VH3C4RuO4 in C2 was studied in ML-r²SCAN+rVV10 shifted to the HSE06 gap, where its refractive index at long wavelengths equals 2.13.
MgPt6Zn5 in Cmmm was studied in ML-DFT-r2SCAN, where its states at the Fermi level equals 0.198 per eV per atom.